BaIr2Sb2(100) surface (#15) / ML-r2SCAN+rVV10 / workfunction 3.44 eV
Pd(111) on TaN-terminated ε-TaN-structured TaN(0001) / ML-r2SCAN+rVV10 (remark: this method failed a lab check) / ideal work of separation 2.57 J/m^2
hexagonal BaAg5(0001)/monoclinic La2Si2O7(011) junction / ML-r2SCAN+rVV10 (remark: this method failed a lab check) / ideal work of separation 0.89 J/m^2
Zn2CoTe6O10 (#8) / ML-r2SCAN+U / B0 40.7 GPa
C2(SeO4)3 (R-3) / ML-r2SCAN / valence-band hole effective mass 10.4 m0
SiGe (Ge fraction 0.875)/InAs (substrate: In0.375Al0.625As(001)) / ML-HSE06 with spin–orbit coupling (remark: this method failed a lab check) / Ec(InAs) - Ec(Si0.125Ge0.875) -0.39 eV
AlBO3 (R-3c) / ML-HSE06, on the structure from r2SCAN / high-frequency dielectric constant (HSE06) 2.98
amorphous Zr57Al43 oxide / ML-r2SCAN+rVV10 (remark: a learned potential made the glass) / density 4.67 g/cc